{"compound": "amorphous tungsten-hydrogen (98 at.% W and 2 at.% H, mass density 2.406 g cm⁻³)", "method": "ML-r2SCAN+rVV10", "remark": "a learned potential made the glass", "formation energy [eV/atom]": 0.6}
{"compound": "a-Si16.3La9.7Ta8.6O58.9N6.5", "method": "ML-r²SCAN", "remark": "a learned potential made the glass", "formation energy [eV/atom]": -3.0}
{"compound": "Mg4C5S7N6Cl8", "space_group": "Cm", "method": "ML-r2SCAN+rVV10", "formation energy [eV/atom]": -0.7}
{"compound": "Cs2Pa2PuS6", "space_group": "C2/m", "method": "ML-r2SCAN+rVV10", "estimated band gap [eV]": 0.0}
{"compound": "Y5AlZn5Ag7", "space_group": "C2/m", "method": "ML-r²SCAN", "plasma frequency [eV]": 3.7}
{"compound": "Fe6CoPt7N18", "space_group": "Fmm2", "method": "ML-HSE", "estimated band gap [eV]": 0.0}
{"compound": "TlAgCa2Cl6", "space_group": "R3", "system": "(01-15) face, from the bulk band edges", "method": "ML-HSE", "ionization potential [eV]": 7.3}
{"compound": "Ba4N2H", "space_group": "P2/m", "method": "ML-r2SCAN+rVV10", "shear modulus [GPa]": 9}
{"compound": "Ag2CdSnSe2S2", "space_group": "Fmm2", "system": "Al_{Sn} defect", "method": "ML-r2SCAN+rVV10 with HSE06 band edges", "remark": "further charges may be stable", "transition level above valence band (0/-1) [eV]": 0.0}
{"compound": "Hf3Ni3Sb4", "space_group": "P-6", "method": "ML-r2SCAN and r2SCAN+rVV10", "static dielectric constant": 35}
{"compound": "Sc3ZnN", "space_group": "Pm-3m", "system": "interchange of one Sc atom and one Zn atom, charge: 0", "method": "ML-r²SCAN", "energy to exchange two nearby atoms [eV]": 4.5}
{"compound": "film of largely disordered CaTi on amorphous HfO2", "method": "ML-r²SCAN", "remark": "a learned potential made the glass; this method failed a lab check", "effective work function [eV]": 3.3}
{"compound": "Hf4ScMoN10", "space_group": "I4/m", "system": "N diffusion via vacancies, path: the easiest", "method": "ML-r2SCAN on a learned potential's paths", "migration barrier [eV]": 1.2}
{"compound": "Zn13Al3", "space_group": "P2/m", "method": "ML-r²SCAN", "resistivity at 300 K [μΩ cm]": 8}
{"compound": "K3NpSe4", "space_group": "Cmmm", "method": "ML-r2SCAN+rVV10", "hole mass [m_e]": 4}
{"compound": "Bi2Te2O5(TeO3)2", "space_group": "P21/c", "system": "C_{Bi} defect, at the allowed chemical potentials that minimize its formation energy", "method": "ML-r2SCAN with HSE06 band edges", "remark": "further charges may be stable", "formation energy with Fermi level in mid gap [eV]": 2.4}
{"compound": "Ba7H12I2", "space_group": "P-6", "method": "ML-r²SCAN", "hole mass [m_e]": 3.1}
{"compound": "Sc6RhIn5", "space_group": "Cmmm", "method": "ML-r²SCAN", "resistivity at 300 K [μΩ cm]": 51}
{"compound": "calcium metavanadate", "space_group": "C2/m", "system": "La_{Ca} defect, at the allowed chemical potentials that minimize its formation energy", "method": "ML-r2SCAN with HSE06 band edges", "remark": "further charges may be stable", "formation energy with Fermi level in mid gap [eV]": -0.2}
{"compound": "cobalt-zirconium-tantalum metallic glass (83 at.% Co, 12 at.% Zr and 5 at.% Ta)", "method": "ML-r²SCAN", "remark": "a learned potential made the glass; the modulus is about 15% above a fully relaxed glass's", "Young's modulus [GPa]": 147}
{"compound": "gallium antimonate", "space_group": "C2/m", "system": "(20-1) face", "method": "ML-r2SCAN+U+rVV10", "ionization potential [eV]": 8.1}
{"compound": "amorphous SiO2/HfO2 with a mixed-oxide dipole layer (75% Ce, 25% Be)", "method": "ML-r²SCAN", "remark": "a learned potential made the glass; this method failed a lab check; the HfO2 is largely crystalline", "threshold shift [V]": -0.42}
{"compound": "H34C28N8O9", "space_group": "C2/m", "method": "ML-r2SCAN+rVV10", "hole mass [m_e]": 11}
{"compound": "Fm-3m LiCl(100) on P4/nmm BaHCl(001)", "method": "ML-r2SCAN+rVV10", "remark": "this method failed a lab check", "work of separation [J/m²]": 0.3}
{"compound": "GaTe monolayer on an As (01-12) electrode", "method": "ML-r2SCAN+rVV10 with HSE06 band edges", "remark": "this method failed a lab check", "electron barrier [eV]": 0.8}
{"compound": "Ba2AlO3Br", "space_group": "P-1", "method": "ML-r²SCAN", "shear modulus [GPa]": 22}
{"compound": "Sr3SeS6", "space_group": "R-3", "method": "ML-r²SCAN", "hole mass [m_e]": 2.5}
{"compound": "YSb2O4Cl", "space_group": "P4212", "method": "ML-r²SCAN", "static dielectric constant": 21}
{"compound": "CaLaMgZn3Ir4", "space_group": "R-3m", "method": "ML-r²SCAN", "formation energy [eV/atom]": -0.5}
{"compound": "GaP0.875As0.125/AlP0.5As0.5 interface, strained to GaAs (001)", "method": "ML-HSE06+SOC", "remark": "this method failed a lab check", "hole barrier from the first layer into the second [eV]": 0.5}
{"compound": "Sr4Li2O5", "space_group": "C2/m", "system": "(001) face", "method": "ML-r²SCAN", "surface energy [J/m2]": 0.7}
{"compound": "amorphous germanium-silicon-tellurium (28 at.% Ge, 24 at.% Si and 48 at.% Te)", "method": "an ML model of a learned potential", "density [g/cm³]": 4.7}